Estimated by a model fitted to DFT

Within ML-estimated r²SCAN+rVV10, a Cr2AlC(0001)/Fe(110) junction is found to have a work of separation per unit area of 5.73 J/m^2.

Within ML-estimated r²SCAN+rVV10, a MnAl(001)/Re(10-10) junction is found to have a work of separation per unit area of 4.75 J/m^2.